Estimates for ideal, clean interfaces

Pm-3m MgAg(110) on Cmcm ScGe(001) by ML-estimated r2SCAN+rVV10 → work of interfacial separation 1.56 J m-2
MgPd (110) [Pm-3m] with a RhSi (110) [P2_13] overlayer by ML-estimated r2SCAN+rVV10 → work of interfacial separation 2.91 J m-2
Mg2Sn (110) [Fm-3m] with an YB2 (10-11) [P6/mmm] overlayer by ML-estimated r2SCAN+rVV10 (remark: this method failed a lab check: work of separation) → work of interfacial separation 1.75 J m-2
CdSiAs2 (101) [I-42d] with a CuScS2 (11-20) [P3m1] overlayer by ML-estimated r2SCAN+rVV10 → work of interfacial separation 0.54 J m-2
Pm-3m SrHg(110) on P63/mmc PtSn(10-10) by ML-estimated r2SCAN+rVV10 → work of interfacial separation 1.94 J m-2
P63/mmc ZrNi3(10-10) on I4/mmm BaO2(110) by ML-estimated r2SCAN+rVV10 (remark: this method failed a lab check: work of separation) → work of interfacial separation 2.67 J m-2
Li2Se (111) [Fm-3m] with a CaIn2P2 (0001) [P6_3/mmc] overlayer by ML-estimated r2SCAN+rVV10 → work of interfacial separation 0.61 J m-2
MgO (100) [Fm-3m] with a Cu2CdGeTe4 (001) [I-42m] overlayer by ML-estimated r2SCAN+rVV10 → work of interfacial separation 0.54 J m-2